CaNiF₄ (space group I4₁/a) by ML-r²SCAN -> predicted ∂E_g/∂(ln V) -1.33 eV
Ca₃MoN₄ (space group Pmn2₁) by ML-r²SCAN -> predicted ∂E_g/∂(ln V) -2.02 eV
LiSbB₂O₆ (space group Cc) by ML-r²SCAN -> predicted ∂E_g/∂(ln V) -6.98 eV
CuC₂NH₂Br (space group P-1) by ML-r²SCAN -> predicted ∂E_g/∂(ln V) -0.21 eV
Ga2SiO5 (space group C2/c) by ML-r²SCAN -> predicted ∂E_g/∂(ln V) -10.18 eV
C₇H₅MgNO₅ (space group P2₁/c) by ML-r2SCAN+rVV10 -> predicted ∂E_g/∂(ln V) 0.75 eV
K₃LaY₄S₆O₃ (space group P2₁) by ML-r2SCAN+rVV10 -> predicted ∂E_g/∂(ln V) 1.83 eV
Mg₃O₂(BO₃) (space group P2₁/c) by ML-r²SCAN -> predicted ∂E_g/∂(ln V) -1.70 eV
CsPm₂PbClO₄ (space group Fdd2) by ML-r²SCAN (remark: 4f levels left out) -> predicted ∂E_g/∂(ln V) 0.71 eV
Ge₂As₂O₇ (space group Cccm) by ML-r²SCAN -> predicted ∂E_g/∂(ln V) -1.93 eV
RbBaSbS₄ (space group Pnma) by ML-r2SCAN+rVV10 -> predicted ∂E_g/∂(ln V) 1.31 eV